Learned estimates of DFT results for known or invented materials (not simulated directly):

ML-r2SCAN+rVV10 with HSE06 band edges run on Au(111) on B2O3(01−11) (trigonal boria structure) finished: n-type barrier height = 3.85 eV
ML-r2SCAN+rVV10 with HSE06 band edges run on Sc (0001)/Sr-terminated SrZrO3 (101) finished: n-type barrier height = 0.64 eV
ML-r2SCAN+rVV10 with HSE06 band edges run on Ni (111)/LiYF4 (112) finished: n-type barrier height = 4.21 eV
ML-r2SCAN+rVV10 with HSE06 band edges run on CuPd (110)/MgWO4 (010) finished: n-type barrier height = 1.14 eV
ML-r2SCAN+rVV10 with HSE06 band edges run on La (111)/YF3 (111) finished: n-type barrier height = 2.67 eV
ML-r2SCAN+rVV10 with HSE06 band edges run on Al (111)/diamond-structured C (111) finished: n-type barrier height = 3.90 eV
ML-r2SCAN+rVV10 with HSE06 band edges run on Cu (001)/Li2SiO3 (100) finished: n-type barrier height = 3.16 eV
ML-r2SCAN+rVV10 with HSE06 band edges run on La(111) on KBr(001) (rock salt structure) finished: n-type barrier height = 1.06 eV
ML-r2SCAN+rVV10 with HSE06 band edges run on Ce (001)/Sn-terminated CaSnO3 (010) finished: n-type barrier height = 0.25 eV
ML-r2SCAN+rVV10 with HSE06 band edges run on Pt (111)/YOF (0001) finished: n-type barrier height = 4.34 eV
ML-r2SCAN+rVV10 with HSE06 band edges run on Ba(110) on YF3(001) (β-YF3 structure) finished: n-type barrier height = 2.21 eV
ML-r2SCAN+rVV10 with HSE06 band edges run on Pb (111)/NaCl (001) finished: n-type barrier height = 2.82 eV
ML-r2SCAN+rVV10 with HSE06 band edges run on Ir (111)/β-silicon nitride-structured Si3N4 (10−10) finished: n-type barrier height = 3.98 eV
ML-r2SCAN+rVV10 with HSE06 band edges run on RuAl(110) on CaF2(111) (fluorite structure) finished: n-type barrier height = 3.60 eV
ML-r2SCAN+rVV10 with HSE06 band edges run on Mo(110) on Sb2O3(100) (valentinite structure) finished: n-type barrier height = 1.11 eV
ML-r2SCAN+rVV10 with HSE06 band edges run on Tl (0001)/Ta3N5 (110) finished: n-type barrier height = 0.27 eV
ML-r2SCAN+rVV10 with HSE06 band edges run on Ti (0001)/ZnF2 (100) finished: n-type barrier height = 1.07 eV
ML-r2SCAN+rVV10 with HSE06 band edges run on Ni (001)/AlF3 (01−12) finished: n-type barrier height = 2.29 eV
ML-r2SCAN+rVV10 with HSE06 band edges run on CuAu(101) on Li3PO4(110) (lithiophosphate structure) finished: n-type barrier height = 5.02 eV
ML-r2SCAN+rVV10 with HSE06 band edges run on Nb (110)/corundum-structured Ga2O3 (0001) finished: n-type barrier height = 0.69 eV
ML-r2SCAN+rVV10 with HSE06 band edges run on CuZn(110) on ZrO2(110) (polar orthorhombic hafnia structure) finished: n-type barrier height = 2.05 eV
ML-r2SCAN+rVV10 with HSE06 band edges run on In (101)/LaOCl (001) finished: n-type barrier height = 1.45 eV
ML-r2SCAN+rVV10 with HSE06 band edges run on Pd (111)/4H-structured SiC (11−20) finished: n-type barrier height = 1.77 eV
ML-r2SCAN+rVV10 with HSE06 band edges run on CuPd (110)/Na2O (111) finished: n-type barrier height = 2.54 eV